However they are worded, all statements below give machine-learned estimates of the named method's results, not calculations or measurements. Some random noise has been added.

The ML-estimated HSE06 number for the overall binding energy of the vacancy-centred Si2SnV cluster in Ge (remark: all defects neutral) is 1.22 eV.
Note that the ML-estimated HSE06 neutral-state binding energy for an extra B atom between lattice sites immediately neighbouring the B interstitial in germanium is 2.6 eV.
Within the ML-estimated HSE06 approximation, the neutral-pair binding energy (positive when the pair is more stable than its separate neutral parts) for a defect pair in silicon with Nb occupying one Si site next to the N_i defect takes the value 2.52 eV.
Using ML-estimated HSE06, we find that the interstitial trapping energy for an extra Cl atom between lattice sites held at a complex of one vacancy and four Mg on adjoining lattice sites in germanium (remark: all defects neutral) is 5.5 eV.
The entry for a vacancy whose nearest neighbours include one Sb and one Mg in germanium (remark: all defects neutral) records the ML-estimated HSE06 total cluster binding energy as 3.39 eV.
At the ML-estimated HSE06 level, the binding energy (energy released when two neutral defects form a neutral pair) for the Zr interstitial and the H-on-Ge substitution side by side in SiGe, ordered as zinc blende (the real alloy is random) is 3.1 eV.
ML-estimated HSE06 puts the total cluster binding energy for a cluster of two Zn and two Te substituted next to a vacancy in Si (remark: all defects neutral) at about 9.5 eV.
The predicted stepwise interstitial binding energy for the vanadium interstitial held at a vacancy with three As on neighbouring lattice sites in silicon (remark: all defects neutral), using ML-estimated HSE06, is 2.2 eV.
We report the ML-estimated HSE06 defect-pair binding energy (all species neutral, positive for attraction) for substitutional Be on the Ge site with a single Br atom replacing Ge as its nearest neighbour in Ge (Fd-3m) as 2.0 eV.
